Neither calculated nor measured, every value below is a machine-learned model's estimate of what the named method would find. Some random noise has been added.

Property: complex binding energy (neutral pair from neutral constituents, energy cost of separating the pair); system: Si on O's site next to interstitial Hf in bixbyite In2O3 (Ia-3); estimated HSE06 hybrid DFT value: about 1.3 eV.
Entry for Ag_{Zn}-Fe_{Zn} in zinc-blende ZnS: estimated HSE06 hybrid DFT binding energy (positive if they attract) (between neutral defects) = 3.3 eV.
The estimated HSE06 hybrid DFT prediction for the defect-pair binding energy of a single S adatom trapped at a vacancy left by a missing Mo atom in ML MoSe2 (remark: all defects neutral) is about 2.0 eV.
Result for the (Ni(i) + Ti(Ga)) complex in zinc blende gallium phosphide (F-43m), estimated HSE06 hybrid DFT level, association energy (neutral defects, energy cost of separating the pair): 0.8 eV.
[estimated HSE06 hybrid DFT] The binding energy (positive if they attract) (between neutral defects) for the complex formed by cadmium at the gallium position and oxygen in an interstitial position in zinc-blende gallium antimonide (F-43m, #216) is about 0.5 eV.
The entry for a defect pair of Cl substituting for Te and Nb substituting for Zn (Cl_Te–Nb_Zn) in ZnTe records the estimated HSE06 hybrid DFT pair binding energy for neutral pair from neutral constituents (isolated defects minus complex) as 0.3 eV.
Our estimated HSE06 hybrid DFT estimate of the pair binding energy (energy cost of separating the pair) for neutral pair from neutral constituents for the Hf–Pd complex (Hf$_{\mathrm{i}}$–Pd$_{\mathrm{i}}$) in wurtzite AlN (No. 186) is 2.32 eV.
For reference, the estimated HSE06 hybrid DFT pair binding energy (neutral defects, energy released on pairing) for the N_P–Hf_i complex in GaP is 0.9 eV.
Method: estimated HSE06 hybrid DFT; property: binding energy (positive if they attract) (between neutral defects); structure: a pair made of a substitutional H impurity at the O site and a substitutional Br impurity at the O site in rutile (titanium dioxide); value: 1.6 eV.
Note that the estimated HSE06 hybrid DFT pairing energy (energy released on pairing) for neutral pair from neutral constituents for a pair made of a Ge atom occupying a Si lattice site and a Zn atom occupying a Si lattice site in 4H-carborundum is 0.8 eV.
When As_O-Ru_i in alpha-Al2O3 (R-3c, no. 167) is treated with estimated HSE06 hybrid DFT, the binding energy (positive if they attract) (between neutral defects) is 4.7 eV.
The estimated HSE06 hybrid DFT functional places the E_bind (isolated defects minus complex) for neutral pair from neutral constituents for a complex of an As dopant on a B site and a vanadium dopant on a B site in c-BN at 0.8 eV.
We report the estimated HSE06 hybrid DFT binding energy (positive if they attract) (between neutral defects) for an Ag_{Zr}-Ag_{Zr} pair in baddeleyite (ZrO₂) as about 0.71 eV.
[estimated HSE06 hybrid DFT] The binding energy E_b (positive if bound) for neutral defects for interstitial F next to interstitial Na in 3C-SiC (F-43m) is about 2.76 eV.
The estimated HSE06 hybrid DFT binding energy (positive if they attract) (between neutral defects) for the Se–Co complex (Se$_\text{O}$–Co$_\text{i}$) in rutile (O$_{2}$Ti) is 0.2 eV.
The table lists the estimated HSE06 hybrid DFT association energy (neutral defects, positive = bound) for a complex of Ru at the Ti position and Te at the O position (Ru_Ti–Te_O) in rutile TiO₂ as 2.51 eV.
The association energy (neutral pair from neutral constituents, positive = bound) that estimated HSE06 hybrid DFT assigns to a Si vacancy paired with a Ni interstitial in 4H-carborundum (P6_3mc) is 7.25 eV.
